Task: estimate the ML-GGA-PBEsol result for intermetallic Sr₃La₈Bi₈ (P4/mbm, No. 127).
Answer: B_0 47.2 GPa

Task: estimate the ML-r²SCAN result for Ho9Se2SN6 (Pm).
Answer: B_0 140 GPa

Q: What does ML-r2SCAN+rVV10 give for sodium europium oxide (NaEu₂O) (P4/mmm, No. 123)?
A: The B_0 is 26.8 GPa.

Q: What does ML-r²SCAN give for Zr3Ga5IrW2 (P21/c)?
A: The B_0 is 166 GPa.